Machine-learning estimates, not calculations

Q: What does surrogate r2SCAN+rVV10 give for TiTc(100) [Pm-3m] with a Cr(111) [Im-3m] overlayer?
A: The work of separation per unit area is 5.25 J/m^2.

Q: What does surrogate r2SCAN+rVV10 give for Ba2ZrO4(001) [I4/mmm] with a BiCuS2(001) [Pnma] overlayer?
A: The work of separation per unit area is 0.62 J/m^2.